GaCu4Ge5B2 (space group #115) | ML-DFT-r2SCAN | reflectance (450 nm): 55.9 %